Learned estimates of DFT results for possibly hypothetical materials:

Calculations on La4TiHg2MoO12 [#9] with ML-DFT-HSE06 yield an electronic part of the relative permittivity (εel) of 4.73.